Compound, Functional, Remark, Formation energy [eV/atom]
amorphous 62.1SnO2–13.8In2O3–12.4Al2O3–11.7Ga2O3 (mol%), ML-r2SCAN+rVV10, a learned potential made the glass, -2.03
amorphous 91.9MgO–8.1Al2O3 (mol%), ML-r2SCAN+rVV10, a learned potential made the glass, -2.91
amorphous 57ZnO–43SnO2 (mol%), ML-r2SCAN+rVV10, a learned potential made the glass, -1.67
a-Ca24S14Sb6Ta56, ML-r2SCAN+rVV10, a learned potential made the glass, -0.24
amorphous 44ZrO2–24.2SnO2–22ZnO–9.9P2O5 (mol%), ML-r2SCAN+rVV10, a learned potential made the glass, -2.69
amorphous 46.7B2O3–33.3SiO2–16.7Al2O3–3.3Ta2O5 (mol%), ML-r2SCAN+rVV10, a learned potential made the glass, -2.76
amorphous Ge21Sb9S60Te10, ML-r2SCAN+rVV10, a learned potential made the glass, -0.19
a-Nb46Al36B13O5 (2.249 g/cm3), ML-r2SCAN+rVV10, a learned potential made the glass, -0.27
a-Si56Te29Se15, ML-r2SCAN+rVV10, a learned potential made the glass, 0.00
amorphous Si23Te34Se30S13, ML-r2SCAN+rVV10, a learned potential made the glass, -0.24
amorphous 63.7ZrO2–26.4MgO–9.9Ta2O5 (mol%), ML-r2SCAN+rVV10, a learned potential made the glass, -3.41
amorphous 48B2O3–41La2O3–11Ta2O5 (mol%), ML-r2SCAN+rVV10, a learned potential made the glass, -3.21
a-Ge36Se53Te11, ML-r2SCAN+rVV10, a learned potential made the glass, -0.14
amorphous Sn15Te45S26Se14, ML-r2SCAN+rVV10, a learned potential made the glass, -0.05
amorphous 47.1GeO2–20.3Al2O3–10.5La2O3–22.2ZrO2 (mol%), ML-r2SCAN+rVV10, a learned potential made the glass, -2.83
amorphous C76B24 at 2.933 g/cm³, ML-r2SCAN+rVV10, a learned potential made the glass, 0.55
amorphous 81ZrO2–19Nb2O5 (mol%), ML-r2SCAN+rVV10, a learned potential made the glass, -3.38
a-Fe53B26Si21, ML-r²SCAN, a learned potential made the glass, -0.04
amorphous 41.8Ta2O5–58.2BaO (mol%), ML-r2SCAN+rVV10, a learned potential made the glass, -3.21
a-C35B34Si31 (3.587 g/cm3), ML-r2SCAN+rVV10, a learned potential made the glass, 0.26
a-Si23Ge31Se46, ML-r2SCAN+rVV10, a learned potential made the glass, -0.14
amorphous 38.9Al2O3–30.6ZrO2–30.6HfO2 (mol%), ML-r2SCAN+rVV10, a learned potential made the glass, -3.45
a-Co35O42B23, ML-r²SCAN, a learned potential made the glass, -1.46
a-Co55Si33B12, ML-r²SCAN, a learned potential made the glass, -0.18
amorphous 83SiO2–6.4B2O3–6.4MgO–4.3HfO2 (mol%), ML-r2SCAN+rVV10, a learned potential made the glass, -2.94
amorphous 62.7SnO2–12In2O3–8.4Al2O3–16.9WO3 (mol%), ML-r2SCAN+rVV10, a learned potential made the glass, -2.01
a-Zr0.69P0.31O0.862N0.862, ML-r2SCAN+rVV10, a learned potential made the glass, -2.35
a-Lu15Ag34Si19Se32, ML-r2SCAN+rVV10, a learned potential made the glass, -0.44
Co32Fe41Ta20Hf7 metallic glass, ML-r²SCAN, a learned potential made the glass, 0.05
amorphous Ta71Y21Al8 oxynitride with 35% N, ML-r2SCAN+rVV10, a learned potential made the glass, -2.57
amorphous 82La2O3–18Al2O3 (mol%), ML-r2SCAN+rVV10, a learned potential made the glass, -3.62
amorphous 51SnO2–26.5MgO–20.4SiO2–2Ga2O3 (mol%), ML-r2SCAN+rVV10, a learned potential made the glass, -2.26